Calculated results with some random noise added

Crystal, Symmetry, System, Theory, Remark, Result
m-hafnium(IV) oxide, -, Hf vacancy adjacent to a H interstitial, approximate HSE, the host may rearrange around v_Hf–H_i(+1); the host may rearrange around v_Hf–H_i(0), (+/0) CTL above the VBM 0.92 eV
monoclinic zirconium(IV) oxide, -, Cl substitutional on O adjacent to a Nb substitutional on Zr, approximate HSE, -, "pairing energy (n-type limit, EF = Ec, energy cost of separating the pair) 0.39 eV"
4H-SiC, P63mc, Cl on C's site next to a vacancy of C, approximate HSE, Cl_C–v_C(+1) has rearranged away from the named sites, "pairing energy ((Cl_C–V_C)⁺ formed from Cl_C⁺ + V_C⁰, energy cost of separating the pair) 3.47 eV"
boron nitride (BN), No. 216, "Co interstitial migration, zinc-blende, q = 0, unpaired electrons: 1", approximate r²SCAN, -, E_mig for 3D diffusion 1.16 eV
diamond cubic Si, Fd-3m, Zn on Si's site next to interstitial Cr, approximate HSE, -, "pairing energy (EF = Ev + Eg/2, energy cost of separating the pair) 1.3 eV"
aluminum(III) oxide (Al2O3), No. 167, "P interstitial migration, corundum, q = +5", approximate HSE, "r2SCAN's barrier changed by +0.91 eV from the smaller supercell to the larger, so it may not be converged in the cell's size", E_mig for 3D diffusion 3.25 eV
wurtzite AlN, P63mc, B on Al's site next to a vacancy of N, approximate HSE, B_Al–v_N can rearrange into a lower defect, "pairing energy ((B_Al–V_N)²⁺ formed from B_Al⁰ + V_N²⁺, energy cost of separating the pair) 1.72 eV"
wurtzite GaN, P63mc, F on N's site next to In on Ga's site, approximate HSE, -, "pairing energy ((F_N–In_Ga)²⁺ formed from F_N²⁺ + In_Ga⁰, energy cost of separating the pair) -0.26 eV"